Surrogate-model predictions

β-gallium oxide, Cr_{i}-V_{Ga} associate by surrogate HSE06 (remark: shallow levels aren't counted) -> transition level ε(0/-) measured from the VBM 2.22 eV
MgO (Fm-3m), Hf on Mg's site next to interstitial H by estimated HSE06 -> pairing energy (energy released on pairing) for E_F = E_v + E_g/2 -0.85 eV
4H-SiC (P63mc), B on Si's site next to interstitial F by ML-estimated HSE06 -> pairing energy (energy released on pairing) for (B_{Si}-F_{i})^× formed from B_{Si}′ + F_{i}^• 1.92 eV
rhombohedral perovskite lanthanum aluminate, Ti_{La}-P_{La} associate by estimated HSE06 (remark: shallow levels aren't counted) -> transition level ε(3+/+) measured from the VBM 3.01 eV
Si2N2O (Cmc21), interstitial Be next to interstitial Si by estimated HSE06 -> pairing energy (energy released on pairing) for (Be_{i}-Si_{i})′′ formed from Be_{i}^× + Si_{i}′′ 1.77 eV
YAG (Ia-3d, #230), palladium hopping between interstitial positions, garnet, neutral by ML-estimated r²SCAN -> migration barrier 0.55 eV
zinc-blende SiGe (F-43m), C on Si's site next to Li on Si's site, an ordered alloy by surrogate HSE06 -> pairing energy (energy released on pairing) for (C_{Si}-Li_{Si})^× formed from C_{Si}^× + Li_{Si}^× 0.36 eV
wurtzite ZnO (P63mc), C on O's site next to interstitial Cl by ML-HSE06 -> pairing energy (energy released on pairing) for neutral defects 2.06 eV
germanium, F_{i}-N_{Ge} associate by surrogate HSE06 (remark: shallow levels aren't counted) -> transition level ε(0/2-) measured from the VBM 0.75 eV
silicon, Cr_{i}-Ag_{Si} associate by ML-predicted HSE06 -> pairing energy (energy released on pairing) for neutral defects 1.76 eV
monoclinic zirconia (P21/c, #14), Li_{Zr}-Ba_{Zr} associate by ML-estimated HSE06 -> pairing energy (energy released on pairing) for neutral defects 2.1 eV
2H-WSe2 (P63/mmc), B on W's site next to P on Se's site by ML-predicted HSE06 -> pairing energy (energy released on pairing) for (B_{W}-P_{Se})′′ formed from B_{W}′ + P_{Se}′ -0.28 eV
aluminum arsenide, Cl_{i}-Zn_{Al} associate by ML-HSE06 -> pairing energy (energy released on pairing) for (Zn_{Al}-Cl_{i})′′ formed from Zn_{Al}′ + Cl_{i}′ -0.19 eV
HfO2 (Pca21), Ag migration by the interstitial mechanism, polar orthorhombic, charge +2 by ML-HSE06 -> migration barrier 1.74 eV
aluminum nitride, Mn_{Al}-As_{N} associate by ML-HSE06 (remark: shallow levels aren't counted) -> transition level ε(+/0) measured down from the CBM 3.95 eV
quartz (silica) (P3221, #154), Na_{Si}-N_{O} associate by surrogate HSE06 (remark: shallow levels aren't counted) -> transition level ε(3-/4-) measured from the VBM 5.87 eV